Estimated by a model fitted to DFT

Formula; Space group; Case; Functional; Result
4H-SiC; -; nearest-neighbour configuration of the Re-on-Si substitution and a vacant Si site; ML-predicted HSE06; binding energy (positive if they attract) (between neutral defects) 2.22 eV
monoclinic HfO2; -; interstitial Co atom next to Ca at a site normally held by Hf; ML-estimated HSE06; binding energy (positive if they attract) (Fermi level at the host's own trapped hole's level) -0.08 eV
wurtzite GaN; P63mc; C on Ga's site next to interstitial O; ML-estimated HSE06; binding energy (positive if they attract) (C_Ga(+1) + O_i(-2) → C_Ga–O_i(-1)) 2.44 eV
diamond cubic Si; Fd-3m; beryllium on the silicon site paired with interstitial chromium; estimated HSE06; binding energy (positive if they attract) (Be_Si(-2) + Cr_i(+1) + h⁺ → Be_Si–Cr_i(0)) 1.59 eV
α-Al2O3; -; Zr atom occupying an Al site next to a F_i interstitial; surrogate HSE06; equilibrium binding energy at the valence band's top 0.04 eV